Q: What does ML-DFT-HSE06 give for SnCoCa₃O₆ in C2/c, no. 15?
A: The optical index n is 1.9.

Task: estimate the ML-r²SCAN+rVV10 result for AlMgLa₃Se₇ in P6₃, no. 173.
Answer: E_coh 5.1 eV per atom